manganese in cobalt at 700 K | ML-r²SCAN | Gibbs free energy of grain boundary segregation: -0.25 eV
iodine in tungsten at 600 K | ML-r²SCAN | Gibbs free energy of grain boundary segregation: -2.36 eV
bismuth in platinum at 750 K | ML-r²SCAN | Gibbs free energy of grain boundary segregation: -0.68 eV
Bi in hcp Co at 700 K | ML-r²SCAN | Gibbs free energy of grain boundary segregation: -0.95 eV
Zn in an hcp Co matrix (T = 800 K) | ML-r²SCAN | Gibbs free energy of grain boundary segregation: -0.13 eV
bismuth in titanium at 900 K | ML-r²SCAN | Gibbs free energy of grain boundary segregation: -0.37 eV
vanadium in aluminum at 550 K | ML-r²SCAN | Gibbs free energy of grain boundary segregation: -0.22 eV
zirconium in tantalum at 650 K | ML-r²SCAN | Gibbs free energy of grain boundary segregation: -0.53 eV
scandium in copper at 450 K | ML-r²SCAN | Gibbs free energy of grain boundary segregation: -0.86 eV
titanium in copper at 800 K | ML-r²SCAN | Gibbs free energy of grain boundary segregation: -0.42 eV
Sc in Cu at 700 K | ML-r²SCAN | Gibbs free energy of grain boundary segregation: -0.80 eV
mercury in platinum at 800 K | ML-r²SCAN | Gibbs free energy of grain boundary segregation: -0.31 eV